| Formula | Symmetry | Theory | Bulk modulus B [GPa] |
|---|---|---|---|
| Zr2TiO6 | C2/c | ML-r2SCAN meta-GGA | 181 |